a-SiO₂-MgO-Al₂O₃ (21.3 mol% MgO and 6.4 mol% Al₂O₃, balance SiO₂) by ML-r²SCAN (remark: a learned potential made the glass) => dielectric constant κ (static) 5.3
YbNIn₅ (P4/mmm) by ML-PBEsol+SOC => electron-phonon resistivity at 300 K 22 uOhm cm
interface of InAs with In₀.₈₁₂₅Al₀.₀₆₂₅Ga₀.₁₂₅As (substrate: InP(001)) by ML-HSE06+SOC (remark: this method failed a lab check) => valence band offset of InAs with respect to In₀.₈₁₂₅Al₀.₀₆₂₅Ga₀.₁₂₅As 0.1 eV
Ag₄CdGe₂Te₇ (Cc), germanium vacancy by ML-HSE (remark: further charges may be stable) => (+/0) donor level above the valence band 0.2 eV
RuTe₂ (Pnnm), sulfur substitutional on tellurium by ML-r²SCAN with HSE06 band edges (remark: further charges may be stable) => (0/−) acceptor level above the valence band 0.9 eV
Ca0.5Pb0.5HfO3/KNbO3 on SrZr0.25Ti0.75O3(001) by an ML model of a dielectric-dependent hybrid+SOC (remark: this method failed a lab check) => valence band offset of Ca₀.₅Pb₀.₅HfO₃ with respect to KNbO₃ 1.0 eV
SrBi₂O₄ (100)/TlBiS₂ (101̄1) interface, lattice match 2 by ML-r²SCAN+rVV10 (remark: this method failed a lab check) => interface separation energy 0.3 J/m2
MgTi₅Pd₆ (Immm) by ML-r²SCAN => shear modulus μ 46 GPa